Surrogate-model predictions

* zinc-blende GaAs, substitutional N on the As site adjacent to Hf on the Ga sublattice: estimated HSE06 binding energy (positive if they attract) (Hf_Ga(+1) + N_As(0) → Hf_Ga–N_As(+1)) 0.26 eV
* 4H-SiC, Au_Si-Cl_C pair: estimated HSE06 reaction energy gain for Au_Si(-2) + Cl_C(+1) → Au_Si–Cl_C(-1) 3.94 eV
* cubic diamond (C), Be on C's site next to interstitial Na: estimated HSE06 binding energy (positive if they attract) (Be_C(-1) + Na_i(+1) → Be_C–Na_i(0)) 2.31 eV
* Al2O3 in C2/m, +2 state of vacancy-assisted Se on O sites (with V_O), θ-phase: surrogate HSE06 migration barrier 2.61 eV
* wurtzite GaN, 1NN complex of substitutional Hf on the Ga site with the Li-on-Ga substitution: ML-HSE06 (remark: shallow levels aren't counted) 0/-1 level below the conduction band minimum 2.47 eV
* m-HfO2, C interstitial as a nearest neighbour of the Se-on-O substitution: ML-predicted HSE06 complex binding energy with E_F at the host's own trapped hole's level -4.36 eV
* alpha-quartz SiO2, substitutional Cu on the Si site immediately neighbouring a single Zr atom replacing Si: ML-HSE06 pair binding energy for a Fermi level at the valence band's top 0.63 eV
* h-BN, N on B's site next to Si on N's site: estimated HSE06 neutral-state association energy 4.26 eV
* zircon, ZrSiO4, extra Fe atom between lattice sites adjacent to substitutional I on the O site: ML-predicted HSE06 (remark: shallow levels aren't counted) transition level above valence band (+3/+2) 2.05 eV
* AlN, Sb atom at an interstitial site in charge state +1, wurtzite: ML-estimated r2SCAN long-range migration barrier 1.55 eV
* β-Ga2O3, interstitially diffusing Hf carrying total charge +2: ML-estimated r2SCAN migration barrier 1.88 eV
* zinc-blende InP in F-43m, Sc on In's site next to interstitial Fe: ML-HSE06 binding energy (positive if they attract) (Sc_In(0) + Fe_i(+2) → Sc_In–Fe_i(+2)) 0.19 eV
* wurtzite ZnO, O substituting for Zn as a nearest neighbour of the Ni_Zn substitutional defect: ML-estimated HSE06 (remark: shallow levels aren't counted) transition level below conduction band (-1/-2) 0.12 eV
* monoclinic ZrO2 in P21/c, Ta_Zr substitutional defect in the first coordination shell of one Cu atom in an interstitial position: ML-estimated HSE06 stabilization energy of the pair in Ta_Zr(+1) + Cu_i(+2) → Ta_Zr–Cu_i(+3) -0.28 eV
* silicon, nearest-neighbour pair of Ag substituting for Si and an interstitial Si atom: ML-estimated HSE06 (remark: shallow levels aren't counted) +1/0 level below the conduction band minimum 0.47 eV
* rutile SnO2, C_O-F_O complex: estimated HSE06 (remark: shallow levels aren't counted) transition level above valence band (+7/+5) 0.83 eV
* InGaZnO4 in P2/m, 1NN complex of Y occupying one Zn site with substitutional Al on the In site, an ordered alloy: estimated HSE06 defect-pair binding energy for Al_In(0) + Y_Zn(+1) → Al_In–Y_Zn(+1) 0.16 eV
* β-Si3N4 in P63/m, Al_Si-O_i complex: ML-predicted HSE06 (remark: shallow levels aren't counted) ε(0/-1) referenced to the valence band edge 0.95 eV
* Si2N2O in Cmc21, migration of interstitial Mo, orthorhombic, charge +3: ML-estimated HSE06 migration energy 0.93 eV